Estimates for ideal, clean interfaces

ML-predicted r2SCAN+rVV10 run on tetragonal chromium dioxide (110) deposited on hexagonal tungsten carbide (10-10) finished: ideal work of separation = 1.39 J/m2